Estimates for ideal, clean interfaces

With ML-predicted r2SCAN+rVV10, we obtain for P4/mcc NbTe4(100) on F-43m CdTe(110) (remark: this method failed a lab check: work of separation) a W_sep of 0.34 J m⁻². Calculations on ScAl3(111) grown on Pt2Si(100) with ML-predicted r2SCAN+rVV10 yield a W_sep of 3.16 J m⁻². Calculations on Pnma NiGe(101) on Pm-3m TlBr(110) with ML-predicted r2SCAN+rVV10 (remark: this method failed a lab check: work of separation) yield a W_sep of 0.87 J m⁻². With ML-predicted r2SCAN+rVV10, we obtain for Fe(110) deposited on BaWO4(101) (remark: this method failed a lab check: a work of adhesion's change between two substrates) a W_sep of 0.62 J m⁻². Calculations on Fm-3m Pd(100) on I4/mcm Ir3Si(101) with ML-predicted r2SCAN+rVV10 yield a W_sep of 4.24 J m⁻². With ML-predicted r2SCAN+rVV10, we obtain for Cmcm ZrGe2(021) on Im-3m Na(110) a W_sep of 1.2 J m⁻². Calculations on Ga(010) on MoO2(−101) (tugarinovite structure) with ML-predicted r2SCAN+rVV10 (remark: this method has passed no lab check, and failed one on pairs that react) yield a W_sep of 1.23 J m⁻². Calculations on YbPd(110) grown on PdS(110) with ML-predicted r2SCAN+rVV10 (remark: this method failed a lab check: work of separation) yield a W_sep of 2.91 J m⁻². Calculations on C2/m Ni3Sn4(001) on P-3m1 CaZn2As2(0001) with ML-predicted r2SCAN+rVV10 (remark: this method failed a lab check: work of separation) yield a W_sep of 1.06 J m⁻². Calculations on TiAl(101) grown on Ir(110) with ML-predicted r2SCAN+rVV10 yield a W_sep of 5.47 J m⁻². Calculations on BaSnF6(10-10) grown on tetragonal ZrO2(001) with ML-predicted r2SCAN+rVV10 yield a W_sep of 1.22 J m⁻². With ML-predicted r2SCAN+rVV10, we obtain for K(110) deposited on CaWO4(112) (remark: this method failed a lab check: a work of adhesion's change between two substrates) a W_sep of 0.64 J m⁻². With ML-predicted r2SCAN+rVV10, we obtain for B6O(0001) grown on Si(100) a W_sep of 3.19 J m⁻². With ML-predicted r2SCAN+rVV10, we obtain for Ti3Ge(101) grown on Ni(100) a W_sep of 4.51 J m⁻². With ML-predicted r2SCAN+rVV10, we obtain for TaN(11-20) [P-62m] grown on Ca(100) a W_sep of 2.65 J m⁻². Calculations on Ba2ZrS4(001) grown on BaNiO3(11-20) with ML-predicted r2SCAN+rVV10 yield a W_sep of 0.8 J m⁻². With ML-predicted r2SCAN+rVV10, we obtain for Zn(0001) deposited on Si-terminated V3Si(111) (remark: this method has passed no lab check, and failed one on pairs that react) a W_sep of 2.46 J m⁻². Calculations on Pnma AlO2H(100) on P63mc MgTe(10-10) with ML-predicted r2SCAN+rVV10 yield a W_sep of 0.33 J m⁻². With ML-predicted r2SCAN+rVV10, we obtain for SrIn2P2(10-10) grown on AlInAs2(100) [zincblende (110)] a W_sep of 0.89 J m⁻². Calculations on TiIr3(110) grown on LiBr(110) with ML-predicted r2SCAN+rVV10 (remark: this method failed a lab check: work of separation) yield a W_sep of 1.09 J m⁻². Calculations on Zr(0001) deposited on N-terminated MoN(11−20) with ML-predicted r2SCAN+rVV10 (remark: this method has passed no lab check, and failed one on pairs that react) yield a W_sep of 4.43 J m⁻². Calculations on SrGa4(103) grown on Ni2Si(100) with ML-predicted r2SCAN+rVV10 yield a W_sep of 2.63 J m⁻². Calculations on Ti(0001) on BaO(110) (rock salt structure) with ML-predicted r2SCAN+rVV10 (remark: this method failed a lab check: a work of adhesion's change between two substrates) yield a W_sep of 2.11 J m⁻². Calculations on Pd(110) grown on SnO2(101) with ML-predicted r2SCAN+rVV10 (remark: this method failed a lab check: work of separation) yield a W_sep of 1.96 J m⁻².